Pnma GeSe(100) on Pm-3m SrTiO3(100) was studied in ML-r²SCAN+rVV10 with HSE06 band edges, where its valence offset (film less substrate) equals 2.33 eV. Within ML-r²SCAN+rVV10 with HSE06 band edges, hexagonal InGaO3(11-20) on top of cubic InAs(110) is found to have a valence offset (film less substrate) of -2.54 eV. rhombohedral Sb2Te3(0001) on top of cubic SnTe(111) was studied in ML-r²SCAN+rVV10 with HSE06 band edges, where its valence offset (film less substrate) equals -0.67 eV. defect chalcopyrite ZnAl2Te4(100) on top of trigonal BaMg2Sb2(10-11) was studied in ML-r²SCAN+rVV10 with HSE06 band edges, where its valence offset (film less substrate) equals -1.82 eV.